Surrogate-model predictions

{"formula": "low quartz (SiO2)", "case": "C_Si-Y_Si pair", "xc": "surrogate HSE06", "stabilization energy of the pair in C_Si(0) + Y_Si(+1) → C_Si–Y_Si(+1) [eV]": 1.72}
{"formula": "bixbyite Y2O3", "case": "nearest-neighbor pair of Sn substituting for Y and La on the Y site", "xc": "ML-estimated HSE06", "complex binding energy, La_Y(0) + Sn_Y(-3) → La_Y–Sn_Y(-3) [eV]": 0.18}
{"formula": "diamond-cubic Ge", "sg": "Fd-3m", "case": "complex of a single Li interstitial and a single F atom replacing Ge at nearest-neighbour separation", "xc": "ML-predicted HSE06", "binding energy of the neutral pair [eV]": 1.34}
{"formula": "zinc-blende ZnS", "case": "Re_Zn–V_Zn pair with charge -1", "xc": "ML-estimated r2SCAN", "hopping barrier for long-range diffusion [eV]": 1.97}
{"formula": "alpha-Al2O3", "sg": "R-3c", "case": "substitutional Cu on the Al site with one I atom in place of a host O atom as its nearest neighbour", "xc": "surrogate HSE06", "binding energy at E_F = the valence band's top [eV]": 1.62}
{"formula": "wurtzite ZnO", "case": "complex of a Cl_O substitution and a C atom at an interstitial site", "xc": "estimated HSE06", "binding energy (positive if they attract) (Fermi level at the valence band's top) [eV]": -1.44}
{"formula": "zinc-blende GaP", "case": "Ni substituting for Ga beside a N_P substitution", "xc": "ML-predicted HSE06", "binding energy of the neutral pair [eV]": 0.1}
{"formula": "rutile SnO2", "case": "Pt interstitial [+4]", "xc": "ML-r2SCAN", "migration energy [eV]": 1.71}
{"formula": "bixbyite In2O3", "sg": "Ia-3", "case": "phosphorus on the oxygen site beside boron in place of one indium atom", "xc": "estimated HSE06", "remark": "shallow levels aren't counted", "transition level above valence band (+1/-1) [eV]": 2.39}
{"formula": "rutile GeO2", "case": "one Cl atom in an interstitial position next to Si at a site normally held by Ge", "xc": "ML-HSE06", "remark": "shallow levels aren't counted", "transition level above valence band (+1/-1) [eV]": 3.08}
{"formula": "zircon-type HfSiO4", "case": "complex of As at a Si site and interstitial O", "xc": "ML-HSE06", "neutral binding energy [eV]": 2.43}
{"formula": "beta-Ga2O3", "sg": "C2/m", "case": "P on O's site next to Y on Ga's site", "xc": "surrogate HSE06", "remark": "shallow levels aren't counted", "+1/0 ionization level above the VBM [eV]": 2.7}
{"formula": "rutile TiO2", "sg": "P42/mnm", "case": "Be_Ti-F_O complex", "xc": "estimated HSE06", "defect-pair binding energy for Be_Ti(0) + F_O(+1) → Be_Ti–F_O(+1) [eV]": 0.37}
{"formula": "diamond cubic Si", "case": "one Li atom in an interstitial position paired with the C_i defect at nearest-neighbour distance", "xc": "surrogate HSE06", "energy gain upon C_i(-1) + Li_i(+1) → C_i–Li_i(0) [eV]": 1.21}
{"formula": "diamond (C)", "case": "Cu atom at an interstitial site beside a C_i interstitial", "xc": "ML-estimated HSE06", "charge-conserving binding energy for C_i(0) + Cu_i(0) → C_i–Cu_i(0) [eV]": 3.78}
{"formula": "molybdenite (MoS2)", "sg": "P63/mmc", "case": "Cu_Mo-Ga_Mo complex", "xc": "surrogate HSE06", "binding energy (positive if they attract) (Cu_Mo(-1) + Ga_Mo(-1) → Cu_Mo–Ga_Mo(-2)) [eV]": 0.3}
{"formula": "SiC", "sg": "P63mc", "case": "As interstitial in charge state -1, 4H", "xc": "ML-r2SCAN", "migration energy [eV]": 1.61}
{"formula": "fluorite CaF2", "case": "nearest-neighbor pair of a K atom at an interstitial site and Si on the Ca site", "xc": "ML-HSE06", "remark": "shallow levels aren't counted", "+3/+1 ionization level above the VBM [eV]": 6.08}
{"formula": "InGaZnO4", "sg": "P2/m", "case": "1NN complex of Sc occupying one Ga site with substitutional Li on the In site, an ordered alloy", "xc": "estimated HSE06", "binding energy (positive if they attract) (Fermi level at the conduction band's bottom) [eV]": 0.08}
{"formula": "monoclinic ZrO2", "case": "Hf substituting for Zr immediately neighbouring the Mn interstitial", "xc": "surrogate HSE06", "remark": "shallow levels aren't counted", "E(+2/+1) − E_VBM [eV]": 2.72}
{"formula": "HfZrO4", "sg": "Pc", "case": "vacancy of O next to interstitial Cr, an ordered alloy", "xc": "surrogate HSE06", "remark": "shallow levels aren't counted", "transition level above valence band (+1/0) [eV]": 3.97}
{"formula": "orthorhombic Si2N2O", "case": "F on O's site next to interstitial Mn", "xc": "estimated HSE06", "binding energy associated with F_O(-1) + Mn_i(0) → F_O–Mn_i(-1) [eV]": 0.76}
{"formula": "BAs", "sg": "F-43m", "case": "interstitial Zr with charge +1, zinc-blende", "xc": "ML-r2SCAN", "diffusion barrier [eV]": 2.99}
{"formula": "zinc-blende SiGe", "sg": "F-43m", "case": "single N atom replacing Si and an interstitial Cu atom side by side, an ordered alloy", "xc": "ML-HSE06", "binding energy in the neutral charge state [eV]": 1.6}